ML-r2SCAN predicts that LiCeMnS3 (space group P21/m) has a m_h* of 18.5 mₑ.
ML-r2SCAN+rVV10 gives Ca3Ge2Cl12 (space group C2/m) a predicted E_gap of 4.00 eV.
ML-r2SCAN with hybrid band edges predicts that GaN with a Nd0.7P0.3O1.1N0.47 overlayer (remark: a learned potential made the glass; this method failed a lab check; 4f levels left out) has a conduction band offset ΔE_c (positive if lower in the semiconductor) of 1.77 eV.
an ML model of a dielectric-dependent hybrid with spin–orbit coupling gives β-Ga1.75In0.25O3/β-Ga0.75Al1.25O3, pseudomorphic on β-Ga2O3(001) (remark: this method failed a lab check) a valence band offset ΔE_v (positive if lower in the second layer) of 0.19 eV.
ML-HSE06 predicts that CrNb2Se6 (space group C2/m) has a predicted E_gap of 0.00 eV.
ML-r2SCAN with hybrid band edges gives amorphous Ga1O0.91N0.39 on 4H-SiC (remark: a learned potential made the glass; this method failed a lab check) a conduction band offset ΔE_c (positive if lower in the semiconductor) of -1.25 eV.
ML-HSE06 predicts that Au2Te3Se (space group P-1) has a predicted E_gap of 0.00 eV.
ML-r2SCAN gives Tl2Ta3NbO11 (space group P41212) a static dielectric constant ε_0 of 90.